Neural-network predictions for possibly hypothetical materials:

ZnMgSe2 (space group P-4m2)
functional: ML-r²SCAN shifted to the HSE06 gap
Abbe number Vd: 13.6

CdCaF4 (space group I4_1/a)
functional: ML-r²SCAN shifted to the HSE06 gap
Abbe number Vd: 82

KNaH2 (space group P4/nmm)
functional: ML-r²SCAN shifted to the HSE06 gap
Abbe number Vd: 19.7

BaSr2PbF8 (space group I4/mmm)
functional: ML-r²SCAN shifted to the HSE06 gap
Abbe number Vd: 58.7

Cs2TlAsCl6 (space group R3)
functional: ML-r²SCAN+rVV10 shifted to the HSE06 gap
Abbe number Vd: 8.8

hafnium titanate (space group P1)
functional: ML-r²SCAN shifted to the HSE06 gap
Abbe number Vd: 28.5

LiMgCd3Hg3SbO10 (space group R-3c)
functional: ML-r²SCAN shifted to the HSE06 gap
Abbe number Vd: 16.2

lanthanum orthotellurate (space group P4_2/mnm)
functional: ML-r²SCAN shifted to the HSE06 gap
Abbe number Vd: 40.4

Zr7H14O6 (space group C2)
functional: ML-r²SCAN+rVV10 shifted to the HSE06 gap
Abbe number Vd: 9.0

Si13H11OF11 (space group R3)
functional: ML-r²SCAN+rVV10 shifted to the HSE06 gap
Abbe number Vd: 18.5

NaCo2O4 (space group Pmmn)
functional: ML-r²SCAN+U shifted to the HSE06 gap
Abbe number Vd: 7.0

Li2TiSn2O8 (space group Pmc2_1)
functional: ML-r²SCAN shifted to the HSE06 gap+SOC
Abbe number Vd: 27.5

Ge5H8O4 (space group C2/c)
functional: ML-r²SCAN+rVV10 shifted to the HSE06 gap
Abbe number Vd: 25.3

CsYW2O8 (space group Cmm2)
functional: ML-r²SCAN shifted to the HSE06 gap
Abbe number Vd: 29.0

BaSrCoF6 (space group P-31c)
functional: ML-r²SCAN+U shifted to the HSE06 gap
Abbe number Vd: 82

RbCu2FeV2O8 (space group P-3)
functional: ML-r²SCAN+U shifted to the HSE06 gap
Abbe number Vd: 5.56